A fitted model's guesses for possibly hypothetical materials (not first-principles results).

| compound | space group | system | theory | remark | (0/-) level's depth below the conduction band minimum [eV] |
|---|---|---|---|---|---|
| Na3Y3Si4H6Au6 | P-1 | vacant Si site | ML-r2SCAN with HSE06 band edges | further charges may be stable | 0.50 |